# Values estimated by a neural network for possibly hypothetical materials

Ba2Ta8O11 (space group I4/mmm)
functional: ML-DFT-r2SCAN
cohesive energy: 7.24 eV/atom

Li2BSO4F3 (space group P-1), at 300 K
functional: ML-DFT-r2SCAN
lattice thermal conductivity: 1.80 W/(m K)

SrY2AuSn (space group I4mm)
functional: ML-DFT-r2SCAN
absorption of a small sphere in water (400 to 700 nm): 21.2 μm²/μm³

LaVAl2 (space group C2/m)
functional: ML-DFT-r2SCAN
elastic constant (C44): 57.8 GPa

SrLaPtNi (space group F-43m)
functional: ML-DFT-r2SCAN
interband ε2 (0.75 eV): 13.0

calcium orthosilicate (space group Fddd)
functional: ML-DFT-r2SCAN
electron Frohlich coupling: 2.30

Rb2Li8LaHBr12 (space group Cc)
functional: ML-r2SCAN+rVV10
predicted least direct gap: 4.28 eV

Sc2Al3Zn6PdRh (space group P4/mmm)
functional: ML-DFT-r2SCAN
reflectance (550 nm): 52.2 %

ordered Mg0.5Hg0.5Te (space group P-4m2)
functional: ML-r2SCAN+rVV10
electron mass (in the ab plane): 0.105 m_e

Mg4ScZn9Ga2Au2 (space group R-3m)
functional: ML-DFT-r2SCAN
states at the Fermi level: 0.262 per eV per atom

GaPd6Cu2 (space group C2/m)
functional: ML-DFT-r2SCAN
lowest plasma frequency: 3.77 eV

Ca2TiSnGe2O10 (space group P-1), at 300 K
functional: ML-DFT-r2SCAN
frequency below which heat is carried (50%): 72.3 cm-1